Compound	Space group	Method	Elastic modulus [GPa]
orthorhombic nickel zinc silicide (Ni3ZnSi5)	Imm2	ML-PBEsol	153
tetragonal intermetallic La3Pd2Rh	P4/mmm	ML-r2SCAN	46.2
orthorhombic scandium hafnium iridium germanide (Sc2HfIr4Ge4)	Immm	ML-r2SCAN	216
tetragonal intermetallic Ta2MnRh3	I4/mcm	ML-r2SCAN	245
tetragonal intermetallic Y8Sc7Nb4Cu3	I4/m	ML-r2SCAN	63
CeZr2Mo3O15	Cmc21	ML-r2SCAN	78
triclinic Zr2BeCuAg4O8	P-1	ML-r2SCAN	92
trigonal HgSbAs	P3m1	ML-r2SCAN	35.4